Estimates for ideal, clean interfaces

Calculations on tantalum carbide (100) on a silver (110) substrate with surrogate r2SCAN+rVV10 yield an ideal work of separation (W$_{sep}$) of 1.62 J/m^2.